These calculated values have been blurred a little, so none is exact

approximate HSE06 predicts that arsenic in place of one boron atom next to arsenic substituting for boron in c-BAs has a binding energy of the complex formed via As_B(+1) + As_B(+1) → As_B–As_B(+2) of -0.37 eV.
approximate HSE06 gives Zr on Sc's site next to a vacancy of O in bixbyite Sc2O3 a transition level for -1/-2 relative to the VBM of 5.79 eV.
approximate HSE06 gives a complex of a Nb atom occupying a Mo site and a missing Mo atom in 2H-MoS2 (space group P63/mmc) a distance of the -1/-2 level below the conduction band of 0.83 eV.
approximate HSE06 predicts that the Mg_B-Si_B complex in cubic BN has a binding energy for E_F pinned at mid-gap of 1.06 eV.
approximate HSE06 gives a complex of Zn replacing a Ga atom and a H atom at an interstitial site in crystalline InGaZnO4, with Ga and Zn ordered in rows a complex binding energy, Zn_Ga(-1) + H_i(+1) → Zn_Ga–H_i(0) of 0.63 eV.
approximate HSE06 predicts that Al on Ge's site next to interstitial O in Ge-I has a binding energy (positive if they attract) (between neutral defects) of 0.96 eV.
approximate r2SCAN gives Sn in interstitial configuration with charge 0 in Y2O3 (space group Ia-3) (bixbyite) (remark: The lowest form's or the saddle's largest moves, in the smaller cell and then in HSE06, add up to over 0.8 Å, so HSE06's value is less sure) a migration energy (in all three dimensions) of 1.52 eV.
approximate HSE06 predicts that a complex of a C_O substitution and chlorine at an oxygen site in monoclinic ZrO2 (remark: the host may rearrange around C_O–Cl_O(+7); C_O–Cl_O(+7) may not be converged; C_O(+6) may not be converged; a level of C_O–Cl_O may be missing) has a fixed-charge binding energy for C_O(+6) + Cl_O(+1) → C_O–Cl_O(+7) of -0.28 eV.
approximate HSE06 predicts that Mg on Al's site next to a vacancy of Al in α-Al2O3 (remark: Mg_Al–v_Al(0) can rearrange into a lower defect; Mg_Al–v_Al can rearrange into a lower defect; the host may rearrange around v_Al(+1); v_Al can rearrange into a lower defect) has a complex binding energy for total charge 0 of 0.82 eV.
approximate HSE06 predicts that the Ti_Hf-F_i pair in monoclinic HfO2 (space group P21/c) (remark: Ti_Hf–F_i can rearrange into a lower defect; F_i can rearrange into a lower defect) has a binding energy of the pair in charge state -2 of -0.34 eV.
approximate HSE06 gives Li on Be's site next to a vacancy of O in α-BeO a binding energy in the neutral charge state of 4.53 eV.
approximate HSE06 gives substitutional Mo on the W sublattice beside substitutional C on the S sublattice in 2H-WS2 (space group P63/mmc) a binding energy (positive if they attract) (C_S(0) + Mo_W(0) → C_S–Mo_W(0)) of -0.39 eV.
approximate HSE06 predicts that N substituting for C in the first coordination shell of the C interstitial in diamond has an energy released by the reaction N_C(0) + C_i(-1) → N_C–C_i(-1) of 6.21 eV.
approximate HSE06 predicts that interstitial H next to interstitial O in hexagonal La2O3 has a complex binding energy, H_i(+1) + O_i(0) → H_i–O_i(+1) of 0 eV.
approximate HSE06 predicts that a complex of Be replacing a Ga atom and Hf replacing a Ga atom in β-Ga2O3 has a binding energy of the pair in charge state 0 of 0.46 eV.
approximate HSE06 predicts that the Hf_Al-Li_Al complex in w-AlN has a binding energy evaluated at the valence band's top of 0.06 eV.